Estimated by a model fitted to DFT

surrogate r2SCAN+rVV10 run on I-4 Cu2ZnSnS4(100) on P4/nmm TmOI(001) finished: work of separation = 0.13 J/m²
surrogate r2SCAN+rVV10 run on Cmce CoGe2(110) on F-43m AlSb(110) (remark: this method failed a lab check: work of separation) finished: work of separation = 1.65 J/m²
surrogate r2SCAN+rVV10 run on I41md TaP(001) on P63/mmc Ho(10-10) finished: work of separation = 3.87 J/m²
surrogate r2SCAN+rVV10 run on SiC(110) [F-43m] with a cubic RuAl(110) overlayer (remark: this method failed a lab check: work of separation) finished: work of separation = 4.26 J/m²
surrogate r2SCAN+rVV10 run on Fm-3m GdSb(100) on I4/mmm TiGa3(001) finished: work of separation = 1.78 J/m²
surrogate r2SCAN+rVV10 run on trigonal SrGeTeO6(11-20) with a cubic Co2MnGe(111) overlayer (remark: this method failed a lab check: work of separation) finished: work of separation = 2.4 J/m²
surrogate r2SCAN+rVV10 run on orthorhombic Sc2S3(001) with a cubic Fe(110) overlayer (remark: this method failed a lab check: work of separation) finished: work of separation = 1.57 J/m²
surrogate r2SCAN+rVV10 run on monoclinic SrBiO3(010) with a cubic Ag3PO4(110) overlayer finished: work of separation = 1.05 J/m²
surrogate r2SCAN+rVV10 run on Ccce AuSn4(001) on P4/nmm InBi(001) finished: work of separation = 0.58 J/m²
surrogate r2SCAN+rVV10 run on cubic RbCl(110) with a trigonal SiO2(01-11) overlayer finished: work of separation = 0.77 J/m²
surrogate r2SCAN+rVV10 run on NaTaO3(010) (orthorhombic perovskite type)/Be(0001) interface (remark: this method failed a lab check: a work of adhesion's change between two substrates) finished: work of separation = 0.42 J/m²
surrogate r2SCAN+rVV10 run on cubic Ge(111) with a cubic GaAs(110) overlayer finished: work of separation = 1.29 J/m²
surrogate r2SCAN+rVV10 run on Pm-3m TlCl(100) on Cmcm Ta3N5(110) finished: work of separation = 0.48 J/m²
surrogate r2SCAN+rVV10 run on I-43d Bi4Ge3O12(100) on Fm-3m Cs2TeBr6(100) finished: work of separation = 0.24 J/m²
surrogate r2SCAN+rVV10 run on Fd-3m Bi2Ru2O7(110) on Pm-3m YZn(110) finished: work of separation = 4.36 J/m²
surrogate r2SCAN+rVV10 run on SiO2(110) (rutile structure)/Sc(0001) interface (remark: this method failed a lab check: a work of adhesion's change between two substrates) finished: work of separation = 2.63 J/m²